Values estimated by a neural network for materials that may not exist (not calculations).

compound, symmetry, case, functional, remark, result
ordered Hf0.25Zr0.75Si2Ag, Pnnm, -, ML-r²SCAN, -, elastic constant (C11) 216 GPa
WAuFeBa3O9, P-1, -, ML-r²SCAN, -, distance to the next valence band 0.09 eV
Cd2Ba2As2O, P6_3/mmc, -, ML-r²SCAN, -, ionic permittivity 12
Zn8TaZr3, R3m, -, ML-r²SCAN, -, resistivity times mean free path along worst axis 28 ×10⁻¹⁶ Ω m²
ordered BaAg3Sn0.5Si0.5, Fm-3m, -, ML-r²SCAN, -, cohesive energy with spin-orbit coupling 3.1 eV/atom
As2Se3, P21/c, F on Se's site, ML-HSE, further charges may be stable, transition level below conduction band (0/-1) 0.6 eV
NaMn2V5O16, Pc, -, ML-r2SCAN+U, -, magnetisation 0.22 T
AgPtBa5, P2_1/m, -, ML-r²SCAN, -, isochoric specific heat at 298 K 0.18 J/(g K)
RhReV2Al3MgPr, P-4m2, -, ML-r²SCAN, -, elastic constant (C12) 73 GPa
Th2SiC, P4mm, -, ML-r²SCAN, -, resistivity times mean free path 24 ×10⁻¹⁶ Ω m²
CrMo2Ir3, P4/mmm, -, ML-r²SCAN, -, cohesive energy with spin-orbit coupling 5.9 eV/atom
Mg6PdCu, I4/mmm, -, ML-r²SCAN, -, transverse sound speed 3.0 km/s